Estimated by a model fitted to DFT

a film of TiN(001) on TiSi-ended Ti5Si3(10−11) was studied in estimated r2SCAN+rVV10 (remark: this method has passed no lab check, and failed one on pairs that react), where its work of separation W_sep equals 1.85 J m-2.
TaC(100)/PbSe(111) was studied in estimated r2SCAN+rVV10 (remark: this method failed a lab check: work of separation), where its work of separation W_sep equals 0.65 J m-2.
Y2C3(100)/YSe(100) was studied in estimated r2SCAN+rVV10, where its work of separation W_sep equals 1.34 J m-2.
Ia-3 Lu2O3(110) on Pnma P2O5(100) was studied in estimated r2SCAN+rVV10, where its work of separation W_sep equals 0.62 J m-2.
Within estimated r2SCAN+rVV10, Ni2Si(001)/Zr3Te(101) is found to have a work of separation W_sep of 3.36 J m-2.
Pm-3m Fe4N(110) on Pnma NiSi(001) was studied in estimated r2SCAN+rVV10, where its work of separation W_sep equals 3.7 J m-2.
Within estimated r2SCAN+rVV10, ScSi(010)/ilmenite-type CaSnO3(10-14) (remark: this method failed a lab check: work of separation) is found to have a work of separation W_sep of 2.21 J m-2.
Within estimated r2SCAN+rVV10, Pd(111)/ScPt3(100) is found to have a work of separation W_sep of 4.21 J m-2.
Within estimated r2SCAN+rVV10, CrSb(10-10)/Ag(100) is found to have a work of separation W_sep of 1.52 J m-2.
Within estimated r2SCAN+rVV10, K2PtS2(001)/Ba2NF(10-14) is found to have a work of separation W_sep of 0.41 J m-2.
Within estimated r2SCAN+rVV10, InAs(100)/Ag3PO4(100) is found to have a work of separation W_sep of 1.32 J m-2.
a film of Al(111) on YB2(10−11) was studied in estimated r2SCAN+rVV10 (remark: this method has passed no lab check, and failed one on pairs that react), where its work of separation W_sep equals 2.36 J m-2.
Within estimated r2SCAN+rVV10, ZnTe(110)/GdAlO3(100) is found to have a work of separation W_sep of 0.4 J m-2.
Immm V3B4(001) on I4/m Ba2CaWO6(001) was studied in estimated r2SCAN+rVV10 (remark: this method failed a lab check: work of separation), where its work of separation W_sep equals 3.94 J m-2.
Within estimated r2SCAN+rVV10, TiH2(112)/TiAl3(112) is found to have a work of separation W_sep of 2.38 J m-2.
Within estimated r2SCAN+rVV10, Hf(0001)/Ag2ZnSnS4(001) (remark: this method failed a lab check: work of separation) is found to have a work of separation W_sep of 3.17 J m-2.
TaC(100)/Cu(110) was studied in estimated r2SCAN+rVV10, where its work of separation W_sep equals 2.31 J m-2.
R-3m PdCoO2(0001) on P63/m Si3N4(10-10) was studied in estimated r2SCAN+rVV10 (remark: this method failed a lab check: work of separation), where its work of separation W_sep equals 3.94 J m-2.
Within estimated r2SCAN+rVV10, Ag(100)/YGe3(001) is found to have a work of separation W_sep of 1.81 J m-2.
P21/c MoO2(10-1) on Pmmn TaNi3(100) was studied in estimated r2SCAN+rVV10, where its work of separation W_sep equals 2.54 J m-2.
Within estimated r2SCAN+rVV10, Y5Si3(10-10)/LaMg2(110) is found to have a work of separation W_sep of 2.37 J m-2.
RbSmO2(0001)/SrIn2P2(0001) was studied in estimated r2SCAN+rVV10, where its work of separation W_sep equals 0.46 J m-2.
Pm-3m FeRh(100) on Fm-3m Pt(111) was studied in estimated r2SCAN+rVV10, where its work of separation W_sep equals 5.65 J m-2.
CuAu(001)/Zn2SnO4(001) [spinel (100)] was studied in estimated r2SCAN+rVV10 (remark: this method failed a lab check: work of separation), where its work of separation W_sep equals 2.02 J m-2.